Surrogate-model predictions for real and hypothetical materials (not calculations):

Crystal & Symmetry & Method & Electronic dielectric permittivity ε$_{el}$ (r2SCAN meta-GGA) \\
\hline
YScTiO5 & Imm2 & ML-r2SCAN meta-GGA & 4.4 \\